Estimates for ideal, clean interfaces

hexagonal YCu₅(112̄1) on tetragonal TaNi₂(112) by surrogate r2SCAN+rVV10 => work of separation W_sep 4.05 J/m^2